Neural-network predictions.

crystal; space group; theory; remark; result
crystalline Ta3NbN4 on an a-HfO2 substrate; -; ML-r2SCAN; "a learned potential made the glass; this method failed a lab check"; effective work function of the metal on the dielectric 4.6 eV
monoclinic NdHF10Sb2; P2_1/m; ML-r2SCAN; -; electron effective mass 2.0 m_e